formula & symmetry & system & functional & remark & result \\
\hline
Ta2SmLaO8 & P2 & Y_Sm, under the most favorable growth conditions for the defect & ML-r²SCAN with HSE06 band edges & further charges may be stable & ΔH_f (E_F = E_VBM + E_g/2) -0.06 eV \\
RuZr3C8O24 & P21/c & - & ML-r²SCANh & without LO-TO splitting & maximum zone-center phonon frequency (no LO-TO splitting) 1705 cm⁻¹ \\
α-In2Se3 monolayer (octahedral In down)/NbS2 interface & - & - & ML-r²SCAN+rVV10 & - & unrelaxed W_sep 0.27 J/m2 \\
Ag12Pt2PdTe21 (10-12) & P3m1 & - & ML-r2SCAN & - & CH3 adsorption energy (r2SCAN) 0.69 eV \\
glassy Sb38Ga19As7Si36 & - & - & ML-r²SCAN+D3 & a learned potential made the glass & energy of formation -0.16 eV atom⁻¹ \\
TlSi3/a-ZrO2 interface & - & - & ML-r2SCAN & a learned potential made the glass; this method failed a lab check & gate electrode EWF 3.96 eV \\
AgLa5 & C2/m & - & ML-r2SCAN & - & predicted E_gap 0.00 eV \\
α-tungsten & - & single aluminum impurity atom & ML-r2SCAN & - & solution energy relative to the elemental solute 0.02 eV \\
Ga2WN4 & Pna21 & - & ML-r2SCAN & without LO-TO splitting & maximum zone-center phonon frequency (no LO-TO splitting) 986 cm⁻¹ \\
tetragonal Sr2ZnN2(001)/cubic ScF3(110) stack & - & - & ML-r²SCAN+rVV10 with HSE06 band edges & - & VBO (film − the substrate) 6.80 eV \\
CdTiO3 & C2/c & - & ML-r2SCAN & without LO-TO splitting & maximum zone-center phonon frequency (no LO-TO splitting) 787 cm⁻¹ \\
bcc niobium metal & - & single antimony impurity atom & ML-r2SCAN & - & solution energy relative to the elemental solute -1.06 eV \\
MoS2 monolayer/a-Si0.7Ta0.3O1.31N0.56 interface & - & - & ML-r²SCAN with hybrid band edges & a learned potential made the glass; this method failed a lab check & electron barrier height 1.53 eV \\
glassy Ge27Te41Se32 & - & - & ML-r²SCAN with HSE06's shift & a learned potential made the glass; this method failed a lab check & predicted Tauc bandgap E_g 0.88 eV \\
C (carbon) & P63/mmc & single antimony impurity atom & ML-r²SCAN+rVV10 & - & solution energy relative to the elemental solute 7.29 eV \\
glassy 65PbO-35TiO2 (mol%) & - & - & ML-r²SCAN+rVV10 & a learned potential made the glass & gravimetric density 7.14 g cm⁻³ \\
WSSe monolayer (S side down)/ZrC(100) interface & - & - & ML-r²SCAN+rVV10 with HSE06 band edges & this method failed a lab check & n-SBH 0.20 eV \\
Ru6Sn4NiY9La & P4/mmm & - & ML-r2SCAN & - & predicted E_gap 0.00 eV \\
largely disordered BeRh/a-ZrO2 interface, with 2 O/nm² at the interface & - & - & ML-r2SCAN & a learned potential made the glass; this method failed a lab check & gate electrode EWF 4.21 eV \\
ZnxMg1−xSe (x = 0.9375)/AlAs1−xPx (x = 0.0625) heterojunction, pseudomorphic on InP(110) & - & - & ML-HSE06+SOC & this method failed a lab check & CBO (second layer − the first layer) 0.43 eV \\
La2Sn5/ZnS(110) interface & - & - & ML-r2SCAN & - & interface energy per unit area -0.38 J/m2 \\
BiAs3Te6 & P21/m & (10-2) surface, from the bulk band edges & ML-r²SCAN+rVV10 & - & ionization energy 4.87 eV \\
glassy In50Se37S13 & - & - & ML-r²SCAN+rVV10 & a learned potential made the glass & E-modulus 39.5 GPa \\
Ga4In16ScMg7 & I4/mmm & - & ML-r2SCAN & - & unscreened plasma frequency 5.45 eV \\
Ag4GaAl2BS8 & I-43d & - & ML-r2SCAN & - & optical dielectric constant calculated with r2SCAN 5.89 \\
PtO2 (platinum(IV) oxide) & C2/m & - & ML-B3LYP & - & electronic part of the relative permittivity (ε_el) 7.10 \\
MoSe2 monolayer/In(001) interface & - & - & ML-r²SCAN+rVV10 & - & unrelaxed W_sep 0.41 J/m2 \\
Ga4Pt3Ca2Si (001) & P-4m2 & - & ML-RPBE & - & DFT-RPBE adsorption energy E_ads of O -0.95 eV \\
amorphous Si70Ta20Al10 oxynitride with 24% N & - & - & ML-r2SCAN & a learned potential made the glass & energy of formation -2.39 eV atom⁻¹ \\
BiGa9Ta4Y4Sr2 & P-4m2 & - & ML-r2SCAN & - & predicted E_gap 0.00 eV \\
CeP5O14 & Pmna & La on Ce's site & ML-HSE06 & further charges may be stable & ε(0/+1) − E_v 2.42 eV \\
Mo(110) on top of Sn-terminated SrSnO3(010) & - & - & ML-r²SCAN+rVV10 & this method failed a lab check & work of separation W_sep 3.03 J/m2 \\